Surrogate-model predictions

Crystal	Method	Remark	Work of separation [J/m^2]
Ag (001) on top of thortveitite-type Y<sub>2</sub>Si<sub>2</sub>O<sub>7</sub> (110)	surrogate r2SCAN+rVV10	this method failed a lab check: a work of adhesion's change between two substrates	0.74